At the ML-RPBE level, Ti3VC2As2(0001) (space group P3m1, trigonal) shows an E_ads of CO (RPBE) of -1.58 eV.
According to ML-r²SCAN+rVV10 with HSE06 band edges, P3221 SiO2(01-11) contacted by Fm-3m ScB12(110) (remark: this method failed a lab check) has an n-type Schottky barrier height of 3.08 eV.